# Properties predicted by machine learning for materials that may not exist (not first-principles results)

ML-r²SCAN, quasi-harmonic to first order run on BaZrIn3GeAu5 [P1, no. 1] finished: direction-averaged linear expansion coefficient αL(300 K) computed with the r2SCAN functional = 15.6 ppm/°C
ML-r2SCAN meta-GGA run on Sr2LaPaP4 [P2/m, no. 10] finished: predicted band-gap energy = 0.60 eV
ML-r2SCAN meta-GGA run on Al [Fm-3m], dilute W solute finished: E_sol relative to the pure solute element = -0.13 eV
ML-r²SCAN+rVV10 run on HfNi8(103) [I4/mmm, no. 139] finished: vacuum work function = 4.45 eV
ML-r²SCAN, quasi-harmonic to first order run on Zr6FeGa2 [P-62m] finished: direction-averaged linear expansion coefficient αL(300 K) computed with the r2SCAN functional = 9.3 ppm/°C
ML-r²SCAN+U run on Li4CoAl3O8 [P2/m, no. 10] finished: mh* = 4.6 m₀
ML-r2SCAN meta-GGA run on LuPt2Ge(010) [Cmcm, no. 63] finished: vacuum work function = 4.50 eV
ML-r2SCAN meta-GGA run on CdRuO3 [P63/mmc, no. 194], Cd_Ru + Ru_Cd antisite pair, charge: 0 finished: formation energy of a close antisite pair = 2.47 eV